MoSi2N4 monolayer/RuAl(110) interface; ML-r2SCAN+rVV10; unrelaxed work of separation: 0.42 J/m²
GeSe monolayer/ZrTe2 interface; ML-r2SCAN+rVV10; unrelaxed work of separation: 0.31 J/m²
SnO monolayer/RuAl(110) interface; ML-r2SCAN+rVV10; unrelaxed work of separation: 2.01 J/m²
BiOI monolayer/graphite interface; ML-r2SCAN+rVV10; unrelaxed work of separation: 0.26 J/m²
WSSe monolayer (S side down)/Al(110) interface; ML-r2SCAN+rVV10; unrelaxed work of separation: 0.59 J/m²
Sb2Te3 monolayer/Zn(10-10) interface; ML-r2SCAN+rVV10; unrelaxed work of separation: 0.45 J/m²
WSe2 monolayer/Hf(0001) interface; ML-r2SCAN+rVV10; unrelaxed work of separation: 1.67 J/m²
monolayer MoSSe (S side down) on HfTe2; ML-r2SCAN+rVV10; unrelaxed work of separation: 0.26 J/m²